According to ML-r2SCAN+rVV10, monolayer MoSSe (Se side down) on Ta2Se has a unrelaxed work of separation of 0.34 J/m². According to ML-r2SCAN+rVV10, 1L-InSe on a Fe(100) electrode has a unrelaxed work of separation of 3.26 J/m². At the ML-r2SCAN+rVV10 level, 1L-Bi₂Te₃ on a Zr(10-10) electrode shows a unrelaxed work of separation of 4.31 J/m². According to ML-r2SCAN+rVV10, 1L-GeSe on a CoSi₂(111) electrode has a unrelaxed work of separation of 1.22 J/m². At the ML-r2SCAN+rVV10 level, monolayer MoSe2 on NbS2 shows a unrelaxed work of separation of 0.36 J/m². At the ML-r2SCAN+rVV10 level, 1L-PtS₂ on a NiTe₂ electrode shows a unrelaxed work of separation of 0.30 J/m². At the ML-r2SCAN+rVV10 level, 1L-MoTe₂ on a HfSiS electrode shows a unrelaxed work of separation of 0.32 J/m². According to ML-r2SCAN+rVV10, 1L-Sb₂Te₃ on a TiN(100) electrode has a unrelaxed work of separation of 0.70 J/m². According to ML-r2SCAN+rVV10, 1L-α-In₂Se₃ (octahedral In down) on an Y(0001) electrode has a unrelaxed work of separation of 6.05 J/m². According to ML-r2SCAN+rVV10, 1L-PbI₂ on an Ag(100) electrode has a unrelaxed work of separation of 0.40 J/m². According to ML-r2SCAN+rVV10, 1L-ZrSe₃ on a TiN(100) electrode has a unrelaxed work of separation of 1.37 J/m². According to ML-r2SCAN+rVV10, 1L-GaTe on a ZrC(100) electrode has a unrelaxed work of separation of 0.44 J/m².